# Output of a DFT surrogate for real and hypothetical materials (not first-principles results)

Calculations on BaSrAl4O8 (Cc, no. 9) with ML-r2SCAN yield a B0 of 91 GPa.
With ML-r2SCAN, we obtain for a neutral vacancy on the gallium sublattice in Cu2GaAlSe4 (P2221, no. 17) (gallium-rich environment) a formation enthalpy of 2.41 eV.
Calculations on Mg2Ga3F3 (P-4, no. 81) with ML-r2SCAN yield an ωp of 3.20 eV.
Calculations on MgZrO3 (C2/m) with ML-r2SCAN yield a r2SCAN-BTE orientationally averaged lattice thermal conductivity at 300 K in the isotopically pure limit of 8.9 W m-1 K-1.
Calculations on MgIr5Ga6 (P2/m) with ML-r2SCAN yield an ωp of 5.05 eV.
Calculations on SrZnFeSnF9 (P4/mbm, no. 127) (calculated at 300 K) with ML-r2SCAN+U yield an isotopically pure lattice thermal conductivity of 1.14 W m-1 K-1.
Calculations on an isolated Ru impurity in fcc palladium with ML-r2SCAN yield a heat of solution with respect to the pure elemental solute of 0.49 eV.
Calculations on a Li2CoGeO4(010) slab (Pc, no. 7) (from the bulk band edges) with ML-HSE06 yield an ionization energy of 6.37 eV.
Calculations on Y4Ge3S12 (Imm2, no. 44) with ML-r2SCAN yield an electron band mass of 1.42 mₑ.
With ML-HSE06 with spin–orbit coupling, we obtain for Si0.0625Ge0.9375/Si0.78125Ge0.21875 on Si0.25Ge0.75(110) (remark: this method failed a lab check) a valence band lineup (first layer measured from the second layer) of 0.52 eV.
With ML-r2SCAN, we obtain for Zr2TiPt4Sb4 (I-42m, no. 121) (remark: without LO-TO splitting) a highest-frequency Γ mode without LO–TO splitting of 257 1/cm.
Calculations on the InAs1−xPx (x = 0.25)/In0.9375Ga0.0625As0.75P0.25 heterojunction, strained to GaSb (001) with ML-HSE06 with spin–orbit coupling (remark: this method failed a lab check) yield a conduction band lineup (second layer measured from the first layer) of -0.01 eV.
With ML-r2SCAN+U+rVV10, we obtain for MnSn5Br12 (C2/m) an electron band mass of 0.54 mₑ.
Calculations on P-3m1 BaMg2As2(0001) on P21/c Pb2O3(10-1) with ML-r2SCAN+rVV10 with HSE06 band edges yield a valence band lineup (film measured from the substrate) of 1.21 eV.
With ML-r2SCAN, we obtain for CaGaIn5 (P4/mmm, no. 123) an ωp of 6.57 eV.
Calculations on an interstitial hydrogen atom in BiAlO3 (R3c, no. 161) with an ML model of the study of a defect (r2SCAN, against HSE06's band edges) (remark: further charges may be stable) yield a formation energy of the defect with the Fermi level at mid-gap, under growth conditions that favour it of 0.98 eV.
Calculations on Sr6AlMo3O14 (P21/c) with ML-r2SCAN+rVV10 and HSE06 yield an optical dielectric constant of 5.71.
Calculations on the crystalline Mo3ScN4/HfO2 interface with ML-r2SCAN (remark: a learned potential made the glass; this method failed a lab check) yield a gate electrode EWF of 3.78 eV.
Calculations on a GaAs (100)/CuScO2 (11-20) junction with ML-r2SCAN+rVV10 (remark: this method failed a lab check) yield a work of separation of 1.11 J/m2.
Calculations on magnesium metasilicate (C2/c, no. 15) with ML-r2SCAN yield a mh of 3.7 mₑ.
Calculations on aluminum incorporated on the hafnium sublattice in Hf3O3N2 (Cm, no. 8) with ML-DD-RSH-CAM (remark: further charges may be stable) yield a (0/-) defect level above the top of the valence band of 0.92 eV.
Calculations on the InxGa1−xP (x = 0.25)/In0.5Al0.125Ga0.375As0.8125P0.1875 heterojunction, strained to GaP (001) with ML-HSE06 with spin–orbit coupling (remark: this method failed a lab check) yield a conduction band lineup (second layer measured from the first layer) of -0.38 eV.
Calculations on K3MnGa2O6(OH)4 (P2, no. 3) with ML-HSE06 yield a predicted E_gap of 1.82 eV.
Calculations on melt-quenched amorphous Te69Sb21Si5S5 with an ML model of a learned potential yield a density (d) of 5.64 g/cm3.